Estimated by a model fitted to DFT

When cubic CaO(100) with an α-Ta(110) overlayer is calculated with ML-predicted r²SCAN+rVV10 (remark: this method failed a lab check: work of separation), the work of interfacial separation is 1.34 J/m^2.